A fitted model's guesses for materials that may not exist (not simulated directly).

Compound  Functional  Remark  E_form [eV/atom]
S₀.₃₉Si₀.₂₄Ge₀.₂₁Se₀.₁₆ glass  ML-r²SCAN+rVV10  a learned potential made the glass  -0.36
Te₀.₅₅As₀.₃Ge₀.₁₅ glass  ML-r²SCAN+rVV10  a learned potential made the glass  0.09
Al₀.₅₅Sr₀.₄₅O₁.₂₈ glass  ML-r²SCAN+rVV10  a learned potential made the glass  -3.25
Te₀.₃₅Ga₀.₃₁Se₀.₂₉Ge₀.₀₅ glass  ML-r²SCAN+rVV10  a learned potential made the glass  -0.34
a-Te41Se25Hf22Ga12  ML-r²SCAN+rVV10  a learned potential made the glass  -0.68
amorphous B57Si30H13 at 1.849 g/cm³  ML-r²SCAN+rVV10  a learned potential made the glass  0.26
Si₀.₅₉Pb₀.₂₈Sr₀.₁₃O₁.₅₉ glass  ML-r²SCAN+rVV10  a learned potential made the glass  -2.69
amorphous Mg68Y22Si10 oxynitride with 34% N  ML-r²SCAN+rVV10  a learned potential made the glass  -2.39
amorphous Zr34Si28Al22Fe16 oxide  ML-r²SCAN+rVV10  a learned potential made the glass  -3.15
P₀.₅₃Se₀.₃₁Sb₀.₁₆ glass  ML-r²SCAN+rVV10  a learned potential made the glass  0.04
Si₀.₈₅Al₀.₁₁B₀.₀₄Ox glass  ML-r²SCAN+rVV10  a learned potential made the glass  -2.96
Se₀.₇₂P₀.₁₄Sb₀.₀₈Te₀.₀₆ glass  ML-r²SCAN+rVV10  a learned potential made the glass  0.01